{"formula": "GaN(000-1) contacted by ScAg4", "xc": "ML-DFT-r2SCAN", "interface energy per unit area [J m⁻²]": 0.8}